Estimates for ideal, clean interfaces

With ML-predicted r2SCAN+rVV10, we obtain for cubic SiC2N4 (110) with a cubic BeS (110) overlayer an ideal work of separation (W_sep) of 0.38 J/m².
Calculations on orthorhombic La2TiO5 (100) with a mullite-type Bi2Al4O9 (010) overlayer with ML-predicted r2SCAN+rVV10 yield an ideal work of separation (W_sep) of 0.73 J/m².